The following values are all machine-learning estimates of the named functional's results, rather than calculations or measurements. Some random noise has been added.

The surrogate r²SCAN result for the energy of segregation (dopant at the optimal interface site minus dopant in the semiconductor) of an interstitial lithium atom where Rh meets Si(111) (remark: an idealized interface) is about -1.4 eV.
Applied to the LaSi₂/Ge(100) interface with one ruthenium atom in an interstitial position (remark: an idealized interface), surrogate r²SCAN gives the best-site segregation energy (interface minus semiconductor interior) as -3.14 eV.
Method: surrogate r²SCAN; property: best-site segregation energy (interface minus semiconductor interior); structure: a substitutional boron atom at the interface that Ge(100) forms with NiSi₂ (remark: an idealized interface); value: -0.8 eV.
In surrogate r²SCAN, the segregation energy (minimum dopant energy over interface sites minus its energy within the semiconductor) associated with an interface between Re and Si(111) containing one scandium atom in an interstitial position (remark: an idealized interface) is -1.1 eV.
The surrogate r²SCAN value of the segregation energy (best interface site versus semiconductor bulk, negative values favour pile-up) for boron substituting for Ge at the interface between BaSi (relaxed from COD 2311051) and Ge(111) (remark: an idealized interface) is 0.0 eV.
The predicted bulk-to-interface segregation energy for aluminum occupying one Si site at the Si(111) face beneath a layer of Sc₂Pt (remark: an idealized interface), using surrogate r²SCAN, is -0.7 eV.
The surrogate r²SCAN number for the segregation energy (final minus initial energy as the dopant leaves the semiconductor interior for the best interface site) of the Cr/Si(100) interface with selenium occupying one Si site (remark: an idealized interface) is -1.20 eV.
Within the surrogate r²SCAN approximation, the segregation energy for the Li_i defect placed at the a-TaYO₄-on-Si(100) interface (remark: an idealized interface; a learned potential made the glass) takes the value -2.3 eV.
Here the best-site segregation energy for an interface between YRh and Si(111) containing a single tungsten interstitial (remark: an idealized interface) is given by surrogate r²SCAN as about -1.3 eV.
The table lists the surrogate r²SCAN energy of segregation (dopant at the optimal interface site minus dopant in the semiconductor) for Ta (bcc) on Ge(100) with gallium at a site normally held by Ge at the interface (remark: an idealized interface) as about -0.49 eV.
Estimated segregation energy for one manganese atom in an interstitial position located at the Si(110)/RhO₂ boundary (remark: an idealized interface) (surrogate r²SCAN): -0.89 eV.
The surrogate r²SCAN number for the solute segregation energy (energy with the dopant at its preferred interface site less that with it in the semiconductor) of interstitial tantalum at the plane of contact between Gd₅Si₃ and Si(111) (remark: an idealized interface) is -1.65 eV.
System: scandium at an interstitial site at the interface of Mo₃Si on Si(111) (remark: an idealized interface); functional: surrogate r²SCAN; dopant segregation energy (positive if the dopant prefers the semiconductor interior to every interface site): about -1.7 eV.
With the surrogate r²SCAN functional, the segregation energy for interstitial oxygen located at the Ge(100)/SrSi boundary (remark: an idealized interface) works out to -2.7 eV.
